## BiScO3/Ca0.5Pb0.5SnO3 on Ba0.5Ca0.5Zr0.5Hf0.5O3(001)
an ML model of a dielectric-dependent hybrid+SOC results
remark: this method failed a lab check
valence-band edge of BiScO3 above that of Ca0.5Pb0.5SnO3: 0.14 eV

## β-(In0.125Ga0.875)2O3/β-AlGaO3 on β-Al0.75Ga1.25O3(010)
an ML model of a dielectric-dependent hybrid+SOC results
remark: this method failed a lab check
valence-band edge of β-In0.25Ga1.75O3 above that of β-AlGaO3: 0.01 eV